Estimated by a model fitted to DFT

Formula & Symmetry & Case & Method & Remark & Result \\
\hline
silicon & - & complex of a single Si interstitial and the Fe_i defect at nearest-neighbour separation & ML-predicted HSE06 & shallow levels aren't counted & ε(0/-1) − E_V 1.1 eV \\
3C-SiC & - & S_C substitutional defect and an interstitial O atom on neighbouring sites & estimated HSE06 & shallow levels aren't counted & location of ε(+2/0) above the valence band edge 2.11 eV \\
Hf0.5Zr0.5O2 in hafnia's polar orthorhombic form, with Hf and Zr in alternate (001) planes & - & Be in place of one Hf atom next to Si replacing a Hf atom & ML-estimated HSE06 & shallow levels aren't counted & +2/+1 ionization level above the VBM 0.59 eV \\
alpha-Al2O3 & R-3c & Lu on Al's site next to Y on Al's site & surrogate HSE06 & shallow levels aren't counted & position of the 0/-1 level above the VBM 7.86 eV \\
wurtzite AlN & - & In_Al-P_N pair & ML-estimated HSE06 & shallow levels aren't counted & E(+2/+1) − E_VBM 0.69 eV \\
orthorhombic Si2N2O & - & C substituting for Si next to Cu substituting for Si & surrogate HSE06 & shallow levels aren't counted & position of the +1/0 level above the VBM 0.49 eV \\
wurtzite GaN & P63mc & C_Ga-I_N complex & ML-HSE06 & shallow levels aren't counted & transition level above valence band (+3/+1) 2.13 eV \\
α-quartz SiO2 & - & Br occupying one O site immediately neighbouring one Mg atom in place of a host Si atom & surrogate HSE06 & shallow levels aren't counted & +2/+1 level relative to the VBM 0.32 eV \\
monoclinic HfO2 & - & P on the O sublattice and the Ti-on-Hf substitution side by side & estimated HSE06 & shallow levels aren't counted & transition level for +3/-1 relative to the VBM 2.58 eV \\
monoclinic Ga2O3 & - & complex of the Y-on-Ga substitution and Ni at a site normally held by Ga at nearest-neighbour separation & surrogate HSE06 & shallow levels aren't counted & transition level above valence band (+1/0) 1.09 eV \\
hexagonal La2O3 & P-3m1 & Cl_O substitutional defect in the first coordination shell of Sn substituting for La & ML-predicted HSE06 & shallow levels aren't counted & +2/0 charge-state transition energy above the VBM 3.56 eV \\
germanium & - & complex of carbon replacing a germanium atom and tellurium on the germanium site & ML-predicted HSE06 & shallow levels aren't counted & +1/0 level, VBM-referenced 0.5 eV \\
MgO & Fm-3m & 1NN complex of Ni on the Mg sublattice with N substituting for O & ML-estimated HSE06 & shallow levels aren't counted & (+1/0) level measured from the valence band maximum 1.59 eV \\
wurtzite ZnO & - & Cu on the Zn site next to a Cu_Zn substitution & surrogate HSE06 & shallow levels aren't counted & transition level above valence band (0/-1) 2.5 eV \\
bixbyite In2O3 & - & F on O's site next to Na on In's site & ML-predicted HSE06 & shallow levels aren't counted & thermodynamic charge transition level (+1/0) from the valence band 0.53 eV \\
α-CaF2 & - & complex of germanium replacing a calcium atom and substitutional tantalum on the calcium sublattice & ML-HSE06 & shallow levels aren't counted & energy of the +3/+2 transition above the valence band top 4.19 eV \\
2H-MoS2 & P63/mmc & 1NN complex of Cu substituting for Mo with C substituting for S & ML-predicted HSE06 & shallow levels aren't counted & -1/-2 charge-state transition energy above the VBM 0.98 eV \\
cubic GaP & - & V_Ga-Cl_i complex & ML-estimated HSE06 & shallow levels aren't counted & ε(0/-1) referenced to the valence band edge 0.56 eV \\
rhombohedral LaAlO3 & - & complex of S occupying one O site and the La monovacancy at nearest-neighbour separation & ML-predicted HSE06 & shallow levels aren't counted & location of ε(-1/-3) above the valence band edge 2.32 eV \\
zircon-type HfSiO4 & - & Ga on O's site next to Ni on Hf's site & estimated HSE06 & shallow levels aren't counted & thermodynamic +3/+1 level above the valence band 1.86 eV \\
rutile GeO2 & - & complex of substitutional Fe on the Ge sublattice and Fe in place of one Ge atom & ML-HSE06 & shallow levels aren't counted & transition level for -1/-2 relative to the VBM 1.99 eV \\
anatase TiO2 & - & extra F atom between lattice sites paired with Lu on the Ti sublattice at nearest-neighbour distance & ML-estimated HSE06 & shallow levels aren't counted & location of ε(0/-2) above the valence band edge 1.3 eV \\
β-Si3N4 & - & Ag at a Si site next to a Mg atom occupying a Si site & ML-HSE06 & shallow levels aren't counted & ε(-2/-3) referenced to the valence band edge 2.18 eV \\
cubic Y2O3 & Ia-3 & Ga on the O site paired with W at an Y site & estimated HSE06 & shallow levels aren't counted & +5/+4 level relative to the VBM 1.87 eV \\
zinc-blende GaAs & - & nearest-neighbor pair of a Na interstitial and a Ge atom occupying a Ga site & surrogate HSE06 & shallow levels aren't counted & +2/0 level, VBM-referenced 1.19 eV \\
m-ZrO2 & - & extra Be atom between lattice sites immediately neighbouring Ti on the Zr sublattice & ML-estimated HSE06 & shallow levels aren't counted & +3/+2 thermodynamic level (from VBM) 0.13 eV \\
zinc-blende ZnSe & F-43m & one Mg atom in place of a host Zn atom and Hf substituting for Zn on neighbouring sites & surrogate HSE06 & shallow levels aren't counted & +2/+1 thermodynamic level (from VBM) 1.98 eV \\
cubic AlAs & - & single W atom replacing Al immediately neighbouring an extra F atom between lattice sites & estimated HSE06 & shallow levels aren't counted & transition level above valence band (+1/0) 0.9 eV \\
bulk 2H-WSe2 & - & complex of substitutional Fe on the W sublattice and a Fe_i interstitial & ML-predicted HSE06 & shallow levels aren't counted & location of ε(0/-1) above the valence band edge 1.05 eV \\